Calculated results with some random noise added

monoclinic HfO2 [P21/c], C_O substitution next to Zr at a Hf site
functional: approximate HSE06
energy gain upon C_O(+3) + Zr_Hf(0) → C_O–Zr_Hf(+3): 0.26 eV